Neural-network predictions for materials that may not exist

AgAu2 (space group Immm)
functional: ML-r²SCAN
predicted band gap Eg: 0.00 eV

MnRhCuZn (space group F-43m), copper–manganese anti-site defect pair, charge: 0
functional: ML-r²SCAN
formation energy of a pair of neighbouring anti-site defects: 0.00 eV

Ge/Si1−xGex (x = 0.21875) heterojunction, coherently strained to (001)-oriented Sn0.25Ge0.75
functional: ML-HSE06 with spin–orbit coupling
remark: this method failed a lab check
valence band step from Si0.78125Ge0.21875 to Ge: 0.36 eV

Zr(0001)/LiF(110) (rock salt structure) interface
functional: ML-r2SCAN+rVV10
remark: this method failed a lab check
work of separation W_sep: 0.88 J m-2

GaNbO4 (space group C2/m)
functional: ML-r²SCAN
electronic contribution to the dielectric constant: 4.19

BaCa2InO4F (space group I4/mcm), Y on Ba's site, in the growth that favours it most
functional: ML-r2SCAN with HSE06 band edges
remark: further charges may be stable
formation energy ΔEf with the Fermi level at the center of the bandgap: 1.04 eV

LiAsO2(WO4)·H2O (space group P2_1/c), (0 1 1) slab
functional: ML-r²SCAN
specific surface energy: 0.33 J m-2

Cs5Rb5V2S8Br4 (space group P1)
functional: ML-r2SCAN+rVV10
me*: 8.9 m_0

CoPdTeO6 (space group P-31c)
functional: ML-r²SCAN
remark: without LO-TO splitting
top zone-centre optical mode: 670 1/cm

monolayer MoSSe (Se side down) on Nb2CS2
functional: ML-r2SCAN+rVV10 with HSE06 band edges
remark: this method failed a lab check
Schottky barrier height for electrons: 1.73 eV

ThTaAg (space group P-62m)
functional: ML-r²SCAN
bulk resistivity at room temperature: 65 μΩ cm

NiZn2O3 (space group Cmc2_1)
functional: ML-r2SCAN+rVV10
modulus of rigidity (G): 34.2 GPa

NaBi2 (space group C2/m)
functional: ML-r2SCAN+rVV10
predicted band gap Eg: 0.00 eV

SrLa2Te4 (space group I-42d)
functional: ML-HSE06
electronic contribution to the dielectric constant: 8.9

amorphous 66Nb2O5-21Y2O3-13La2O3 (mol%)
functional: ML-r2SCAN with HSE06's shift
remark: a learned potential made the glass; this method failed a lab check
predicted Tauc gap: 4.39 eV

FeScTaO5 (space group Pbca)
functional: ML-r²SCAN
static dielectric constant κ: 21.7